Estimates for ideal, clean interfaces

cubic Ar(111) covered by cubic ZnS(100) | ML-r2SCAN+rVV10 | work of separation: 0.1 J/m²
orthorhombic NiSi(111) covered by tetragonal Ta2Ni(211) | ML-r2SCAN+rVV10 | work of separation: 4.9 J/m²
Sc(0001) bonded to ZnF2(100) | ML-r2SCAN+rVV10 (remark: this method has passed no lab check, and failed one on pairs that react) | work of separation: 3.3 J/m²
C15 HfMo2(110) covered by hexagonal Ti2GaC(10-10) | ML-r2SCAN+rVV10 | work of separation: 3.5 J/m²
fcc Al(100) covered by orthorhombic CrB(021) | ML-r2SCAN+rVV10 | work of separation: 4.5 J/m²
β-TeO3(0001) covered by SiO2(101) [I-42d] | ML-r2SCAN+rVV10 | work of separation: 3.2 J/m²
Pbcn Rh2O3(100) on Ia-3 Ho2O3(100) | ML-r2SCAN+rVV10 | work of separation: 1.6 J/m²
W(110) bonded to SnO2-terminated BaSnO3(001) | ML-r2SCAN+rVV10 (remark: this method failed a lab check: a work of adhesion's change between two substrates) | work of separation: 2.6 J/m²